Values estimated by a neural network for possibly hypothetical materials (not calculations):

I4/m XeIF7(110) on P-4m2 AlInAs2(001) [zincblende (100)] by ML-r2SCAN+rVV10 with HSE06 band edges => VBO (XeIF$_7$ − AlInAs$_2$) -2.85 eV
orthorhombic Ca$_2$Ge(100)/tetragonal CuInSe$_2$(101) heterostructure by ML-r2SCAN+rVV10 with HSE06 band edges => VBO (Ca$_2$Ge − CuInSe$_2$) 0.71 eV
spinel ZnRh$_2$O$_4$(110)/cubic C(100) heterostructure, coincidence cell 3 by ML-r2SCAN+rVV10 with HSE06 band edges => VBO (ZnRh$_2$O$_4$ − C) 0.01 eV
P42/nmc HfO2(001) on F-43m InAs(100) by ML-r2SCAN+rVV10 with HSE06 band edges => VBO (HfO$_2$ − InAs) -4.30 eV
chalcopyrite CuAlTe$_2$(103)/orthorhombic BaSiN$_2$(010) heterostructure by ML-r2SCAN+rVV10 with HSE06 band edges => VBO (CuAlTe$_2$ − BaSiN$_2$) -0.56 eV
LiCl (100) (Fm-3m)/Tl2PtCl6 (100) (Fm-3m) junction, fit 3 by ML-r2SCAN+rVV10 with HSE06 band edges => VBO (LiCl − Tl$_2$PtCl$_6$) -0.88 eV
β-ZrMo$_2$O$_8$(001)/tetragonal BaHfN$_2$(001) heterostructure by ML-r2SCAN+rVV10 with HSE06 band edges => VBO (ZrMo$_2$O$_8$ − BaHfN$_2$) -3.53 eV
PbFCl-type BaHCl(001)/orthorhombic Ca$_2$Ge(001) heterostructure, coincidence cell 2 by ML-r2SCAN+rVV10 with HSE06 band edges => VBO (BaHCl − Ca$_2$Ge) -4.01 eV
P-4m2 InGaSb2(001) [zincblende (100)] on P31c Si3N4(10-10) by ML-r2SCAN+rVV10 with HSE06 band edges => VBO (InGaSb$_2$ − Si$_3$N$_4$) 2.13 eV
cubic BaF$_2$(111)/cubic Cu$_3$TaS$_4$(100) heterostructure by ML-r2SCAN+rVV10 with HSE06 band edges => VBO (BaF$_2$ − Cu$_3$TaS$_4$) -3.77 eV
δ-ZnCl$_2$(100)/half-Heusler NbFeSb(100) heterostructure by ML-r2SCAN+rVV10 with HSE06 band edges => VBO (ZnCl$_2$ − NbFeSb) -3.28 eV
I-42d MgGeAs2(001) on P63/mmc InGaO3(0001) by ML-r2SCAN+rVV10 with HSE06 band edges => VBO (MgGeAs$_2$ − InGaO$_3$) 3.02 eV
cubic SiC$_2$N$_4$(100)/orthorhombic Na$_2$PtO$_2$(010) heterostructure by ML-r2SCAN+rVV10 with HSE06 band edges => VBO (SiC$_2$N$_4$ − Na$_2$PtO$_2$) -2.11 eV
orthorhombic InGaN$_2$(100) [wurtzite (11-20)]/spinel ZnCr$_2$O$_4$(110) heterostructure by ML-r2SCAN+rVV10 with HSE06 band edges => VBO (InGaN$_2$ − ZnCr$_2$O$_4$) 0.59 eV
tetragonal AlInAs$_2$(112) [zincblende (110)]/tetragonal GeO$_2$(110) heterostructure by ML-r2SCAN+rVV10 with HSE06 band edges => VBO (AlInAs$_2$ − GeO$_2$) 2.82 eV
tetragonal Bi$_2$O$_2$Se(112)/cubic ZnSe(110) heterostructure by ML-r2SCAN+rVV10 with HSE06 band edges => VBO (Bi$_2$O$_2$Se − ZnSe) -0.20 eV
zircon-type HfSiO$_4$(101)/chalcopyrite CuBS$_2$(101) heterostructure by ML-r2SCAN+rVV10 with HSE06 band edges => VBO (HfSiO$_4$ − CuBS$_2$) -2.66 eV
F-43m InP(110) on R-3m Ba3Nb2O8(01-15) by ML-r2SCAN+rVV10 with HSE06 band edges => VBO (InP − Ba$_3$Nb$_2$O$_8$) 2.95 eV
antifluorite K$_2$Te(110)/orthorhombic Ca$_2$Ga$_2$O$_5$(010) heterostructure by ML-r2SCAN+rVV10 with HSE06 band edges => VBO (K$_2$Te − Ca$_2$Ga$_2$O$_5$) 1.24 eV
perovskite NdScO$_3$(100)/cubic Si(110) heterostructure, coincidence cell 2 by ML-r2SCAN+rVV10 with HSE06 band edges (remark: 4f levels left out) => VBO (NdScO$_3$ − Si) -3.62 eV
cubic BP(110)/monoclinic Al$_2$O$_3$(100) heterostructure by ML-r2SCAN+rVV10 with HSE06 band edges => VBO (BP − Al$_2$O$_3$) 2.08 eV
orthorhombic SrHfO$_3$(010)/monoclinic Ag$_2$SiS$_3$(001) heterostructure by ML-r2SCAN+rVV10 with HSE06 band edges => VBO (SrHfO$_3$ − Ag$_2$SiS$_3$) -1.16 eV
Pnma Sb2S3(100) on Pbam PbZrO3(011) by ML-r2SCAN+rVV10 with HSE06 band edges => VBO (Sb$_2$S$_3$ − PbZrO$_3$) 0.97 eV
trigonal MgI$_2$(0001)/hexagonal LaBr$_3$(10$\bar{1}$0) heterostructure by ML-r2SCAN+rVV10 with HSE06 band edges => VBO (MgI$_2$ − LaBr$_3$) 1.00 eV